ML estimates for known or invented materials (not first-principles results).

Vacancy-mediated Cu self-diffusion in CCu in P-6m2 (path: the easiest) was studied in ML-r2SCAN on a learned potential's paths, where its migration barrier Em equals 0.63 eV.
Vacancy-mediated S self-diffusion in gallium(II) sulfide (GaS) in Pnnm (ion charge: -2, path: the easiest) was studied in ML-HSE06 on a learned potential's paths, where its migration barrier Em equals 0.95 eV.
Vacancy-mediated Ra self-diffusion in RaWO4 in I41/a (ion charge: 2, path: the easiest) was studied in ML-r2SCAN on a learned potential's paths, where its migration barrier Em equals 1.48 eV.
Vacancy-mediated O self-diffusion in yttrium borate (YBO3) in Pnma (ion charge: -2, path: the easiest) was studied in ML-HSE06 on a learned potential's paths, where its migration barrier Em equals 0.54 eV.
Within ML-r2SCAN on a learned potential's paths, vacancy-mediated S self-diffusion in YNi(SO4)(OH)3 in Pnma (ion charge: 3, path: the easiest) is found to have a migration barrier Em of 2.33 eV.
Within ML-r2SCAN on a learned potential's paths, interstitial W diffusion in WRu4Al3 in I4/mmm (path: the easiest) is found to have a migration barrier Em of 1.04 eV.
Within ML-r2SCAN on a learned potential's paths, Sr migration by the vacancy mechanism in SrScO(BO3) in Pnma (charge: 2, path: the easiest) is found to have a migration barrier Em of 1.91 eV.
Vacancy-mediated O self-diffusion in pyrochlore Mn2Ho2O7 (ion charge: -2, path: the easiest) was studied in ML-HSE06 on a learned potential's paths, where its migration barrier Em equals 0.84 eV.
Within ML-r2SCAN+U on a learned potential's paths, vacancy-mediated La self-diffusion in La2Ti6O13 in C2/m (ion charge: 2, path: the easiest) is found to have a migration barrier Em of 3.08 eV.
Vacancy-mediated Ca self-diffusion in calcium selenide (CaSe) in Fm-3m (ion charge: 2, path: the easiest) was studied in ML-HSE06 on a learned potential's paths, where its migration barrier Em equals 1.76 eV.
Within ML-r2SCAN on a learned potential's paths, interstitial Co diffusion in ScCo12B6 in R-3m (path: the easiest) is found to have a migration barrier Em of 0.82 eV.
Interstitial N diffusion in Al2Hf2N3 in C2/m (path: the easiest) was studied in ML-r2SCAN on a learned potential's paths, where its migration barrier Em equals 1.40 eV.
Within ML-r2SCAN on a learned potential's paths, vacancy-mediated Zn self-diffusion in Zn5CuMoSO12 in P-1 (ion charge: 2, path: the easiest) is found to have a migration barrier Em of 0.81 eV.
Vacancy-mediated Nb self-diffusion in gadolinium niobate (GdNbO4) in P2/c (ion charge: 3, path: the easiest) was studied in ML-r2SCAN on a learned potential's paths, where its migration barrier Em equals 2.36 eV.
Within ML-HSE06 on a learned potential's paths, vacancy-mediated S self-diffusion in bismuth sulfide (Bi2S3) in C2/m (ion charge: -2, path: the easiest) is found to have a migration barrier Em of 0.91 eV.
Within ML-HSE06 on a learned potential's paths, vacancy-mediated Mg self-diffusion in Mg8Pb4Se9S3 in Pnma (ion charge: 2, path: the easiest) is found to have a migration barrier Em of 0.97 eV.
Within ML-r2SCAN on a learned potential's paths, interstitial Li diffusion in Li3Zr4F19 in P-1 (ion charge: 2, path: the easiest) is found to have a migration barrier Em of 0.81 eV.
Within ML-r2SCAN on a learned potential's paths, vacancy-mediated In self-diffusion in Ni3InSn2 in P4/mmm (path: the easiest) is found to have a migration barrier Em of 1.01 eV.
Interstitial Pt diffusion in face-centered cubic platinum (path: the easiest) was studied in ML-r2SCAN on a learned potential's paths, where its migration barrier Em equals 0.68 eV.
Ag migration by the vacancy mechanism in AgHgTeI in Pmma (charge: 1, path: the easiest) was studied in ML-r2SCAN+rVV10 on a learned potential's paths, where its migration barrier Em equals 0.29 eV.
Interstitial Te diffusion in LiCuMn7Te12 in P-3m1 (path: the easiest) was studied in ML-r2SCAN on a learned potential's paths, where its migration barrier Em equals 0.27 eV.
Within ML-HSE06 on a learned potential's paths, interstitial In diffusion in In2Mn2O7 in Fd-3m (ion charge: 3, path: the easiest) is found to have a migration barrier Em of 1.39 eV.
Within ML-r2SCAN on a learned potential's paths, vacancy-mediated Hf self-diffusion in HfNi3Ge2 in C2/m (path: the easiest) is found to have a migration barrier Em of 2.62 eV.
Within ML-r2SCAN+rVV10 on a learned potential's paths, vacancy-mediated Eu self-diffusion in EuBiBSe4 in C2/m (ion charge: 2, path: the easiest) is found to have a migration barrier Em of 1.51 eV.